Surrogate-model predictions

{"formula": "cubic BaF2 (111) covered by cubic CoSi2 (111)", "xc": "ML-predicted r2SCAN+rVV10", "remark": "this method failed a lab check: work of separation", "work of separation [J/m²]": 0.66}
{"formula": "tetragonal CoSn2 (100) covered by hexagonal Tm (0001)", "xc": "ML-predicted r2SCAN+rVV10", "work of separation [J/m²]": 2.92}
{"formula": "hexagonal Re (0001) covered by cubic PtAl (110)", "xc": "ML-predicted r2SCAN+rVV10", "work of separation [J/m²]": 3.54}
{"formula": "cubic Na2Te (110) covered by orthorhombic CdP2 (110)", "xc": "ML-predicted r2SCAN+rVV10", "work of separation [J/m²]": 0.66}
{"formula": "Ba (110) on a β-YF3-structured YF3 (010) substrate", "xc": "ML-predicted r2SCAN+rVV10", "remark": "this method failed a lab check: a work of adhesion's change between two substrates", "work of separation [J/m²]": 0.51}
{"formula": "cubic TbHg (111) covered by cubic GdSb (100)", "xc": "ML-predicted r2SCAN+rVV10", "work of separation [J/m²]": 1.88}
{"formula": "orthorhombic GaO2H (100) covered by hexagonal WN (10-10)", "xc": "ML-predicted r2SCAN+rVV10", "remark": "this method failed a lab check: work of separation", "work of separation [J/m²]": 1.21}
{"formula": "cubic SrCl2 (111) covered by cubic CdSe (111)A", "xc": "ML-predicted r2SCAN+rVV10", "work of separation [J/m²]": 0.26}
{"formula": "orthorhombic PbO (100) covered by cubic Pt (111)", "xc": "ML-predicted r2SCAN+rVV10", "remark": "this method failed a lab check: work of separation", "work of separation [J/m²]": 1.11}
{"formula": "P4/nmm TaMoN(001) on Ibam Ba2ZnSb2(010)", "xc": "ML-predicted r2SCAN+rVV10", "remark": "this method failed a lab check: work of separation", "work of separation [J/m²]": 0.98}
{"formula": "hexagonal Nb2GaC (0001) covered by cubic YH2 (111)", "xc": "ML-predicted r2SCAN+rVV10", "work of separation [J/m²]": 2.56}
{"formula": "CuZn (110) on a MnP-structured NiSi (210) substrate", "xc": "ML-predicted r2SCAN+rVV10", "remark": "this method has passed no lab check, and failed one on pairs that react", "work of separation [J/m²]": 2.78}